| Compound | Space group | Theory | ε_ion |
|---|---|---|---|
| YLa(PO4)2 | I-4m2 | ML-DFT (r2SCAN) | 6 |
| Dy3CuSnS7 | P6_3 | ML-DFT (r2SCAN) | 8 |
| BiAuO3 | Pbcm | ML-r2SCAN and HSE06 | 37 |
| Ag2Ca2TeO6 | C2/m | ML-DFT (r2SCAN) | 4.2 |
| AgAlSeS | Cc | ML-DFT (r2SCAN) | 2.4 |
| KScS2 | Pmm2 | ML-r2SCAN and r2SCAN+rVV10 | 8 |
| CsYAs2O7 | P2_1 | ML-DFT (r2SCAN) | 5 |
| LuSc3O6 | R3m | ML-r2SCAN and HSE06 | 13 |
| Ge2Rh2O7 | Fd-3m | ML-DFT (r2SCAN) | 8 |
| Fe4Ta2O9 | P2_1 | ML-r2SCAN+U and HSE06 | 14 |
| BaAuSF | Cmme | ML-DFT (r2SCAN) | 6 |
| Ba2TiBi2AsO12 | Cm | ML-r2SCAN+U and HSE06 | 15 |
| LiMoO3F | P2_1/m | ML-DFT (r2SCAN) | 8 |
| BaHf3F14 | Cc | ML-DFT (r2SCAN) | 7 |
| K4HgP2 | R-3m | ML-r2SCAN and r2SCAN+rVV10 | 3.1 |
| Mg2NiF6 | P4_2/mnm | ML-r2SCAN+U and HSE06 | 2.9 |
| Tl2HgGeTe4 | I-42m | ML-r2SCAN and r2SCAN+rVV10 | 17 |
| K2NaGaP2 | Ibam | ML-r2SCAN and r2SCAN+rVV10 | 5 |
| CrMg2F6 | C2/c | ML-r2SCAN+U+rVV10 and HSE06 | 3.5 |
| MoCrO4F | C2/m | ML-DFT (r2SCAN) | 4.4 |
| Li2CaSe2 | P-3m1 | ML-r2SCAN and r2SCAN+rVV10 | 5 |
| NaCu2VO4 | C2/c | ML-DFT (r2SCAN) | 3.9 |
| Ge2Se3S | Cm | ML-r2SCAN and r2SCAN+rVV10 | 1.6 |
| MgCdSe2 | P-4m2 | ML-r2SCAN and r2SCAN+rVV10 | 2.9 |